ML-r2SCAN+rVV10 predicts that BeMg3Te4 in P-43m, #215 has an average linear thermal expansivity at T = 300 K of 6.3 ppm/K.
ML-r2SCAN with HSE06 band edges predicts that RuGa on α-Ga2O3(0001) (remark: this method failed a lab check) has an n-type barrier height of 1.14 eV.
ML-r2SCAN meta-GGA predicts that the Zn3CaSr2C6N12 (10-1) surface in Pm, #6 (from the bulk band edges) has an IP of 5.51 eV.
ML-r2SCAN meta-GGA gives GaLaCaGeO6 in Pm, #6 an electronic contribution to the dielectric constant from r2SCAN of 4.24.